# Estimates from a network trained on simulations for materials that may not exist

Calculations on Rh4CuAgAu2 in P4/mmm with ML-r2SCAN yield an estimated band gap of 0.00 eV. Calculations on MgTiGe3O9 in No. 2 with ML-r2SCAN yield an estimated band gap of 2.89 eV.